Every entry in this file is a machine-learned estimate of what the listed functional would return, not a calculated or measured result. Some random noise has been added.

In the case of one vanadium atom in place of a host Si atom immediately neighbouring a single Li atom replacing Ge in SiGe (F-43m), the association energy (energy released on pairing, with all species neutral) from ML-HSE06 is about 3.3 eV.
When B at a site normally held by Si and one Cl atom in place of a host Si atom on neighbouring sites in Si (Fd-3m) is treated with ML-HSE06, the pair dissociation energy (energy needed to split the neutral pair into isolated neutral defects) is about 1.42 eV.
ML-HSE06 predicts the association energy (energy released on pairing, with all species neutral) for a pair of adjacent defects in Si comprising substitutional Ag and substitutional Re to be about 0.5 eV.
In the ML-HSE06 description of one Ta atom in an interstitial position trapped by a vacant site bordered by one S in substitutional positions in germanium (remark: all defects neutral), the incremental interstitial binding energy is 2.7 eV.
